ML-r2SCAN+rVV10 predicts that bilayer Co2PI2 (remark: this method failed a lab check) has an energy per unit area required to separate the layers of 0.31 J/m².